W3Ni on amorphous SiO2 by ML-DFT (r2SCAN) (remark: a learned potential made the glass) → W_sep (unrelaxed) 1.5 J/m²
amorphous SiO2/HfO2 with an oxide layer of 50% Be and 50% Nb by ML-DFT (r2SCAN) (remark: a learned potential made the glass; this method failed a lab check; the HfO2 is largely crystalline) → shift in threshold voltage -0.03 V
TlPS4(10-2) slab (P2_1/m) by an ML model of the study of adsorption in HSE06 (starting from r2SCAN+rVV10's structures) → DFT-HSE06 adsorption energy of atomic oxygen 2.1 eV
Ag3AuS2(110) slab (I4_132) by ML-r2SCAN+rVV10 → valence band maximum below the vacuum level 5.3 eV
Ir with Be in solid solution (550 K) by ML-DFT (r2SCAN) → free energy of grain boundary segregation -0.7 eV
Sr2MnSnO6 (Fm-3m), Fe on Sr's site by ML-r2SCAN with HSE06 band edges (remark: further charges may be stable) → (-/0) charge transition level above the VBM 2.6 eV
non-crystalline In0.39Al0.36Zn0.25O1.38 by ML-r2SCAN+rVV10 (remark: a learned potential made the glass) → elastic modulus 112 GPa
AlAsP (P fraction 0.9375)/gallium phosphide, coherently strained to (001)-oriented GaAs by ML-HSE06 + SOC (remark: this method failed a lab check) → CBO (GaP − AlAs0.0625P0.9375) 0.3 eV
C8H4Cu3N7 (Aea2) by ML-r2SCAN+rVV10 → ΔH_f 0.1 eV per atom
Na3Ru(NO3)F6 (P63/mmc) by ML-DFT (r2SCAN) → effective mass of holes 34 m_0
Cs2Rb2TiCrFe2Te8 (C2/c) by ML-r2SCAN+rVV10 → effective mass of holes 2.3 m_0
B-type pentoxide-type niobium pentoxide (110)–cobalt aluminide (110) interface by ML-r2SCAN+rVV10 with HSE06 band edges → n-type Schottky barrier 0.7 eV
amorphous Ge28As28Te44 by ML-r2SCAN+rVV10 (remark: a learned potential made the glass) → elastic modulus 25 GPa
HfNb3C4(01-18) slab (R-3m) by ML-DFT (r2SCAN) → surface energy per unit area 1.6 J/m²
amorphous Si63Zn23La14 oxide by ML-r2SCAN+rVV10 (remark: a learned potential made the glass) → density ρ 3.5 g/cc
P-3m1 CaMg2Bi2(0001) on P-3m1 Ge2As2Te5(0001) by ML-r2SCAN+rVV10 with HSE06 band edges → VBO (CaMg2Bi2 − Ge2As2Te5) 1.0 eV
NaAs4P9Pt2Se4(021) slab (P-1), from the bulk band edges by ML-hybrid DFT (HSE06) → valence band maximum below the vacuum level 5.6 eV
ML MoSi2N4 contacted by ruthenium(11-20) by ML-r2SCAN+rVV10 → W_ad (unrelaxed) 0.9 J/m²
orthorhombic perovskite-type lanthanum scandate (001)–lanthanum(111) interface by ML-r2SCAN+rVV10 (remark: this method failed a lab check) → separation work 1.5 J/m²
Rb4GeO4 (C2/m) by ML-DFT (r2SCAN) → predicted bandgap 3.1 eV
C16H15BrN2O2 (P-1) by ML-hybrid DFT (HSE06) → predicted bandgap 3.5 eV
ML molybdenum diselenide contacted by iridium(111) by ML-r2SCAN+rVV10 with HSE06 band edges (remark: this method failed a lab check) → n-type Schottky barrier 0.9 eV
Al0.125Ga0.875P0.625Sb0.375/In0.1875Al0.3125Ga0.5As on In0.125Ga0.875P(110) by ML-HSE06 + SOC (remark: this method failed a lab check) → CBO (In0.1875Al0.3125Ga0.5As − Al0.125Ga0.875P0.625Sb0.375) 0.0 eV
BaAu2As2 (P2_1/m) by ML-DFT (r2SCAN) → ΔH_f -0.6 eV per atom